chalcopyrite CuBS2, Rb at an interstitial site, under the most favorable growth conditions for the defect; ML-r²SCAN with HSE06 band edges (remark: further charges may be stable); defect formation energy E^f for a mid-gap Fermi level: 7.4 eV